The following values are all machine-learning estimates of the named functional's results, rather than calculations or measurements. Some random noise has been added.

ML-r2SCAN+rVV10 predicts the work of separation (relaxed separated slabs minus the joined interface, per unit area, with the impurity on its preferred side) for an interface holding an amount of S equivalent to 0.45 ML between Fe(110) and Co2Si-type Ni2Si(210) (remark: this method has passed no lab check, and failed one on pairs that react) to be 1.2 J/m².
With exchange and correlation described by ML-HSE06, the pairwise binding energy for Sb at a site normally held by O and interstitial Ti in adjacent positions in the rutile GeO2 lattice (remark: all defects neutral) is about 0.90 eV.
Going by ML-r2SCAN, the interfacial dopant segregation energy for the C_i defect at the Si(001) face beneath a layer of Ga (α-gallium) (remark: an idealized interface) should be about -1.38 eV.
Evaluating the energy of segregation (dopant at the optimal interface site minus dopant in the semiconductor) for a single Bi atom replacing Si at the interface of Si(001) with an overlayer of amorphous In0.9P0.1O1.6 (remark: an idealized interface; a learned potential made the glass) with ML-r2SCAN gives -0.3 eV.
Here the interfacial segregation energy (energy at the preferred interface site, taking the semiconductor interior as zero) for the CoSi/SiGe(001) interface with substitutional As on the Si site (remark: an idealized interface) is given by ML-r2SCAN as about -0.49 eV.
Modelling a pair of adjacent defects in germanium comprising substitutional Re on the Ge site and Mg on the Ge sublattice with ML-HSE06, one finds that the pair dissociation energy (energy needed to split the neutral pair into isolated neutral defects) is 1.3 eV.
In ML-r2SCAN, the relaxed separation work associated with a layer of Ag(111) on a substrate of ZrO2-ended cubic perovskite-type BaZrO3(001) with 4.5e14 C atoms per square centimetre sandwiched between them (remark: not checked against measurements) is about 0.4 J/m2.
The ML-r2SCAN data give the interface segregation energy for one Sc atom in an interstitial position at the interface that SiGe(001) forms with Sc5Si3 (remark: an idealized interface) as -2.16 eV.
ML-HSE06 puts the pair binding energy (neutral charge states, negative if unbound) for the first-neighbour pair formed by substitutional W on the Hf site and a single Cu interstitial in Hf0.5Zr0.5O2 in hafnia's polar orthorhombic form, with Hf and Zr in alternate (001) planes at 3.69 eV.
The pair binding strength (energy by which the neutral pair lies below its separate neutral constituents) obtained with ML-HSE06 for a complex of the La_Ga substitutional defect and interstitial Cr at nearest-neighbour separation in zinc-blende GaP is about 1.1 eV.
Modelling the Be_Si substitutional defect at the amorphous Zr0.9Al0.1O1.95/Si(001) interface (remark: an idealized interface; a learned potential made the glass) with ML-r2SCAN, one finds that the segregation energy (dopant energy at the best interface site minus that inside the semiconductor) is about -1.1 eV.
The best-site segregation energy (interface minus semiconductor interior) for the S_i defect at the interface of Ni2Ge (Co2Si type) on Si(110) (remark: an idealized interface), according to ML-r2SCAN, is -1.9 eV.
